Estimates for ideal, clean interfaces

- film of silver (111) on hafnium carbide (110): surrogate r2SCAN+rVV10 (remark: this method has passed no lab check, and failed one on pairs that react) interfacial cleavage energy 2.66 J/m^2
- cubic MgAg (110)/ε-Cu<sub>15</sub>Si<sub>4</sub> (100) stack: surrogate r2SCAN+rVV10 work of separation (WoS) 2.44 J/m^2
- hexagonal Pt<sub>2</sub>B (0001)/orthorhombic Pd<sub>3</sub>S (111) stack: surrogate r2SCAN+rVV10 work of separation (WoS) 3.13 J/m^2
- bcc lithium (110)/orthorhombic Fe<sub>3</sub>Al<sub>2</sub>Si<sub>4</sub> (021) stack: surrogate r2SCAN+rVV10 work of separation (WoS) 2.27 J/m^2
- tetragonal ditantalum silicide (101)/tetragonal Nb<sub>21</sub>S<sub>8</sub> (110) stack: surrogate r2SCAN+rVV10 work of separation (WoS) 4.4 J/m^2
- cubic HoTl (100)/orthorhombic calcium titanate (001) stack: surrogate r2SCAN+rVV10 (remark: this method failed a lab check: work of separation) work of separation (WoS) 2.19 J/m^2
- cubic FeCo (110)/tetragonal tin dioxide (100) stack: surrogate r2SCAN+rVV10 (remark: this method failed a lab check: work of separation) work of separation (WoS) 2.73 J/m^2
- Fm-3m LaMg3(110) on Pm-3n Nb3Au(110): surrogate r2SCAN+rVV10 work of separation (WoS) 3.16 J/m^2
- cubic yttrium phosphide (100)/cubic potassium bromide (100) stack: surrogate r2SCAN+rVV10 (remark: this method failed a lab check: work of separation) work of separation (WoS) 0.27 J/m^2
- orthorhombic hafnium monosilicide (110)/hexagonal titanium diboride (0001) stack: surrogate r2SCAN+rVV10 work of separation (WoS) 4.13 J/m^2
- Fm-3m TaN(100) on Pm-3m Ti3AlC(100): surrogate r2SCAN+rVV10 work of separation (WoS) 3.33 J/m^2
- bcc molybdenum (110)/rhombohedral CuRhO<sub>2</sub> (10-14) stack: surrogate r2SCAN+rVV10 (remark: this method failed a lab check: work of separation) work of separation (WoS) 4.13 J/m^2
- Fm-3m Ni(110) on P41212 SiO2(101): surrogate r2SCAN+rVV10 (remark: this method failed a lab check: work of separation) work of separation (WoS) 2.2 J/m^2
- cubic zirconium dodecaboride (100)/tetragonal Ba<sub>2</sub>OTe (001) stack: surrogate r2SCAN+rVV10 (remark: this method failed a lab check: work of separation) work of separation (WoS) 1.09 J/m^2
- film of silver (001) on YLF (112): surrogate r2SCAN+rVV10 (remark: this method failed a lab check: a work of adhesion's change between two substrates) interfacial cleavage energy 0.38 J/m^2
- Pnma NiGe(101) on P63/mcm Sc5Si3(0001): surrogate r2SCAN+rVV10 work of separation (WoS) 3.05 J/m^2
- Fm-3m SrO(100) on Pnma TcP3(100): surrogate r2SCAN+rVV10 work of separation (WoS) 0.57 J/m^2
- trigonal Sm<sub>2</sub>O<sub>2</sub>Se (01-11)/orthorhombic BaSiN<sub>2</sub> (010) stack: surrogate r2SCAN+rVV10 work of separation (WoS) 0.42 J/m^2
- antiperovskite Ti<sub>3</sub>InN (100)/hexagonal titanium diboride (10-12) stack: surrogate r2SCAN+rVV10 work of separation (WoS) 4.46 J/m^2
- cubic ScPt<sub>3</sub> (111)/orthorhombic Cu<sub>3</sub>Sn (100) stack: surrogate r2SCAN+rVV10 work of separation (WoS) 3.38 J/m^2
- R-3m Bi(0001) on I4/mmm La2O2Te(102): surrogate r2SCAN+rVV10 (remark: this method failed a lab check: work of separation) work of separation (WoS) 0.35 J/m^2
- Cu(111) on NbB(111) (CrB structure): surrogate r2SCAN+rVV10 (remark: this method has passed no lab check, and failed one on pairs that react) interfacial cleavage energy 3.52 J/m^2
- cubic iron (100)/cubic tantalum nitride (100) stack: surrogate r2SCAN+rVV10 work of separation (WoS) 3.03 J/m^2
- hexagonal Nb<sub>3</sub>Te<sub>4</sub> (10-10)/trigonal Sb<sub>2</sub>Te (0001) stack: surrogate r2SCAN+rVV10 work of separation (WoS) 0.73 J/m^2